Estimated by a model fitted to DFT

P-6m2 NbN(10-10) on I4/mcm Pt3Ge(211) | ML-estimated r2SCAN+rVV10 | work of separation W_sep 2.1 J/m^2
F-43m CdS(100) on Fm-3m MgS(100) | ML-estimated r2SCAN+rVV10 | work of separation W_sep 0.4 J/m^2
I-42m Cu2HgSiTe4(001) on F-43m BP(100) | ML-estimated r2SCAN+rVV10 | work of separation W_sep 1.4 J/m^2
Pm-3m CoGa(110) on R-3m KNdS2(0001) | ML-estimated r2SCAN+rVV10 (remark: this method failed a lab check: work of separation) | work of separation W_sep 0.4 J/m^2
film of tetragonal MgF₂ (100) on rhombohedral NiBr₂ (0001) | ML-estimated r2SCAN+rVV10 | work of separation W_sep 0.2 J/m^2
film of tetragonal V₃B₂ (201) on cubic YB₆ (110) | ML-estimated r2SCAN+rVV10 | work of separation W_sep 4 J/m^2
film of tetragonal Ti₅Si₄ (001) on cubic K₂SnCl₆ (100) | ML-estimated r2SCAN+rVV10 (remark: this method failed a lab check: work of separation) | work of separation W_sep 1.2 J/m^2
film of cubic Ag (111) on hexagonal Zr₂InN (0001) | ML-estimated r2SCAN+rVV10 | work of separation W_sep 3 J/m^2
film of orthorhombic ScGe (010) on monoclinic InGa₃N₄ (010) [wurtzite (11-20)] | ML-estimated r2SCAN+rVV10 (remark: this method failed a lab check: work of separation) | work of separation W_sep 2.9 J/m^2
film of cubic Yb (100) on trigonal Co₂AlSi₂ (011̄1) | ML-estimated r2SCAN+rVV10 | work of separation W_sep 2.4 J/m^2
Ga (010) coating on B-terminated MoB₂ (0001) (rhombohedral MoB₂ type) | ML-estimated r2SCAN+rVV10 (remark: this method has passed no lab check, and failed one on pairs that react) | work of separation W_sep 2.3 J/m^2
film of rhombohedral Ga₃PO₇ (112̄0) on tetragonal Ca₄Bi₂O (001) | ML-estimated r2SCAN+rVV10 | work of separation W_sep 2 J/m^2
film of cubic VTc (100) on hexagonal Tl (0001) | ML-estimated r2SCAN+rVV10 | work of separation W_sep 2.4 J/m^2
film of hexagonal Tl (0001) on cubic Li (100) | ML-estimated r2SCAN+rVV10 | work of separation W_sep 1.1 J/m^2
film of hexagonal LaGa₂ (0001) on cubic PbSe (111) | ML-estimated r2SCAN+rVV10 (remark: this method failed a lab check: work of separation) | work of separation W_sep 1.9 J/m^2
film of hexagonal Os (101̄1) on cubic TiN (100) | ML-estimated r2SCAN+rVV10 | work of separation W_sep 3 J/m^2
Fm-3m Rh(111) on Pnma CaH2(011) | ML-estimated r2SCAN+rVV10 (remark: this method failed a lab check: work of separation) | work of separation W_sep 2.4 J/m^2
film of cubic Pd (111) on orthorhombic IrGe (001) | ML-estimated r2SCAN+rVV10 | work of separation W_sep 3.4 J/m^2
film of cubic GeTe (100) on cubic NiO (100) | ML-estimated r2SCAN+rVV10 | work of separation W_sep 0.8 J/m^2
film of hexagonal Zr₅Si₃ (0001) on cubic AlAs (111)B | ML-estimated r2SCAN+rVV10 (remark: this method failed a lab check: work of separation) | work of separation W_sep 2.6 J/m^2
Fd-3m MgCu2(100) on Cmc21 K2S3(100) | ML-estimated r2SCAN+rVV10 (remark: this method failed a lab check: work of separation) | work of separation W_sep 1.6 J/m^2
P63/mmc Ru(10-11) on R-3m RbHoSe2(0001) | ML-estimated r2SCAN+rVV10 (remark: this method failed a lab check: work of separation) | work of separation W_sep 0.5 J/m^2
Fm-3m HfC(100) on Pnma Ca2SiO4(100) | ML-estimated r2SCAN+rVV10 (remark: this method failed a lab check: work of separation) | work of separation W_sep 1 J/m^2
film of cubic TaC (100) on hexagonal TiB₂ (101̄2) | ML-estimated r2SCAN+rVV10 | work of separation W_sep 3.4 J/m^2
film of orthorhombic V₃B₄ (001) on monoclinic Ga₂O₃ (100) | ML-estimated r2SCAN+rVV10 (remark: this method failed a lab check: work of separation) | work of separation W_sep 2.7 J/m^2
film of hexagonal RhTe (101̄1) on hexagonal Co (0001) | ML-estimated r2SCAN+rVV10 | work of separation W_sep 2.6 J/m^2
film of cubic InAs (111)A on rhombohedral Al₄C₃ (0001) | ML-estimated r2SCAN+rVV10 | work of separation W_sep 0.4 J/m^2
Ir (001) coating on Ni₂Si (100) (Co2Si type) | ML-estimated r2SCAN+rVV10 (remark: this method has passed no lab check, and failed one on pairs that react) | work of separation W_sep 4.6 J/m^2
film of tetragonal Ta₂Ni (211) on tetragonal Mn₂Au (110) | ML-estimated r2SCAN+rVV10 | work of separation W_sep 3.7 J/m^2
film of cubic YZn (100) on tetragonal TeO₂ (100) | ML-estimated r2SCAN+rVV10 (remark: this method failed a lab check: work of separation) | work of separation W_sep 5.3 J/m^2
film of orthorhombic Cu₃Al (100) on hexagonal LaCu₂ (101̄1) | ML-estimated r2SCAN+rVV10 | work of separation W_sep 2.5 J/m^2
film of monoclinic TaSe₃ (101̄) on tetragonal TaAs (101) | ML-estimated r2SCAN+rVV10 | work of separation W_sep 1.5 J/m^2